Surrogate-model predictions

Si3N4, Zr in interstitial configuration, q = +4, β-phase | ML-r2SCAN | activation energy for migration: 0.74 eV
HfO2, interstitial S atoms, q = 0, polar orthorhombic | ML-estimated HSE06 | activation energy for migration: 0.99 eV
bcc Nb, interstitial B | ML-r2SCAN | rate-limiting migration barrier: 0.94 eV
ZrO2, interstitial Pd in the 0 charge state, tetragonal | ML-estimated r2SCAN | kinetic barrier to long-range diffusion: 1.29 eV
GaAs (space group F-43m), interstitially diffusing Ni with charge +2, zinc-blende | ML-estimated r2SCAN | migration barrier: 0.59 eV
ZnO, In(Zn) diffusing via V(Zn) carrying total charge -1, wurtzite | ML-estimated r2SCAN | migration barrier: 1.21 eV
rock-salt TiC, Cr on C moving with a neighbouring V_C | surrogate r2SCAN | migration barrier: 4.57 eV
CaF2 (space group Fm-3m), Ge_i carrying total charge +4, fluorite-type | ML-predicted HSE06 | kinetic barrier to long-range diffusion: 2.38 eV
Ir, substitutional As on the Ir sublattice diffusing with a Ir vacancy, fcc | estimated r2SCAN | long-range migration barrier: 1.92 eV
SiC (space group F-43m), mobile interstitial P carrying total charge +5, 3C | surrogate HSE06 | hopping barrier for long-range diffusion: 3.8 eV
TiN (space group Fm-3m), In_N + V_N complex, rock-salt | estimated r2SCAN | migration energy: 3.78 eV
In2O3 (space group Ia-3), interstitial P diffusion, bixbyite, charge +3 | estimated r2SCAN | diffusion barrier: 1.65 eV
MgO (space group Fm-3m), -2 state of the Sr_Mg–V_Mg complex, rock-salt | ML-predicted HSE06 | energy barrier for diffusion (excluding formation): 2.54 eV
silicon, diffusing Mn interstitials carrying total charge +2 | estimated HSE06 | migration barrier: 0.84 eV
Al2O3, Fe(i) carrying total charge 0, corundum | estimated r2SCAN | activation energy for migration: 2.15 eV
BN, -4 state of the Sr_B–V_B complex, zinc-blende | surrogate r2SCAN | migration enthalpy: 3.67 eV
ZnSe (space group F-43m), Mo interstitial in the +3 charge state, zinc-blende | ML-estimated r2SCAN | hopping barrier for long-range diffusion: 1.41 eV
SiGe, ordered as zinc blende (the real alloy is random), interstitially diffusing Y in charge state +3 | ML-r2SCAN | migration energy: 1.58 eV
LaAlO3 (space group R-3c), As(i) [+1], rhombohedral | surrogate r2SCAN | hopping barrier for long-range diffusion: 1.31 eV
WSe2, Au_i, q = +1, bulk 2H | surrogate HSE06 | rate-limiting migration barrier: 0.71 eV
fcc Pt, vacancy-assisted Ge on Pt sites (with V_Pt) | ML-estimated r2SCAN | kinetic barrier to long-range diffusion: 0.87 eV
GeO2 (space group P42/mnm), Sr_Ge–V_Ge complex [-6], rutile | estimated r2SCAN | rate-limiting migration barrier: 2.62 eV
zircon, ZrSiO4, +5 state of As in interstitial configuration | surrogate r2SCAN | activation energy for migration: 1.62 eV
ZnTe (space group F-43m), migration of interstitial Ta, zinc-blende, charge +4 | ML-predicted HSE06 | diffusion barrier: 1.78 eV
Sc2O3, mobile interstitial Zr carrying total charge +4, bixbyite | ML-predicted r2SCAN | rate-limiting migration barrier: 2.37 eV
BAs, Ti_B with a neighbouring V_B in the -4 charge state, zinc-blende | estimated r2SCAN | migration energy: 3.61 eV
C (space group Fd-3m), Bi_C with a neighbouring V_C with charge +1, diamond-cubic | ML-predicted HSE06 | migration enthalpy: 11.31 eV
TaN (space group P-6m2), substitutional Y on the Ta sublattice diffusing with a Ta vacancy, WC-type | surrogate r2SCAN | diffusion barrier: 3.98 eV
LiTaO3 (space group R3c), Ru migration by the interstitial mechanism, rhombohedral, charge 0 | estimated HSE06 | migration barrier: 1.19 eV
Ge (space group Fd-3m), Nb interstitial with charge +1, diamond-cubic | ML-estimated r2SCAN | rate-limiting migration barrier: 1.35 eV
ZnS, mobile interstitial Zr in the 0 charge state, zinc-blende | surrogate r2SCAN | migration barrier: 1.17 eV
SnO (space group P4/nmm), La on interstitial sites with charge +3, tetragonal | ML-HSE06 | migration enthalpy: 1.07 eV